Neural-network predictions

* Zn2Mg4Ba3S9O6 [No. 41]: ML-DD-RSH-CAM with spin-orbit coupling predicted band gap 4.20 eV
* iron rhenium oxide Fe3ReO8 [No. 1]: ML-HSE06 predicted band gap 2.66 eV
* BaSrGe [F-43m]: ML-HSE06 predicted band gap 0.69 eV
* Ti2Na2RbKO6 [No. 2]: ML-HSE06 predicted band gap 5.52 eV
* rubidium copper plutonium sulfide Rb2Cu2PuS4 [No. 12]: ML-HSE06 predicted band gap 0.84 eV
* GaAgSi7P2 [No. 156]: ML-HSE06 predicted band gap 0.56 eV
* cesium sodium bismuth bromide Cs2NaBiBr6 [No. 139]: ML-HSE06 predicted band gap 3.66 eV
* silver cadmium bismuth telluride AgCd2BiTe4 [No. 121]: ML-HSE06+D3 predicted band gap 1.22 eV
* KRbLi2S2O8 [No. 19]: ML-HSE06 predicted band gap 7.47 eV
* InSbSe [No. 6]: ML-DD-r2SCANH with spin-orbit coupling predicted band gap 1.56 eV
* yttrium aluminum gallium oxide Y8Al7GaO24 [No. 2]: ML-G0W0 with spin-orbit coupling predicted band gap 7.91 eV
* BiO3 [Aea2]: ML-HSE06 predicted band gap 1.61 eV
* OsTi intermetallic [No. 221]: ML-HSE06 predicted band gap 0.00 eV
* lithium rhodium fluoride LiRhF5 [No. 15]: ML-HSE06 predicted band gap 2.38 eV
* Hf2Te3 [R-3]: ML-HSE06 predicted band gap 0.00 eV
* La3C6N11 [P4bm]: ML-DD-r2SCANH with spin-orbit coupling predicted band gap 5.45 eV